Neural-network predictions for possibly hypothetical materials:

Formula	Symmetry	Theory	B_0 [GPa]
Mo3Nb3Cs3P8N4	R-3m	ML-r²SCAN+rVV10	63
Pd2Rh2SbAs	P4mm	ML-r²SCAN	171
SnPtZr4	I422	ML-r²SCAN	126
LaSi3Ge	I4mm	ML-r²SCAN	83
K2VNiAs4	P2/m	ML-r²SCAN	36.6
Cd4TeS3	I-42m	ML-r²SCAN	54
Ti2Sm3AgSb2O14	P2/c	ML-r²SCAN	161
Ge2PoO6	P6_3	ML-r²SCAN	74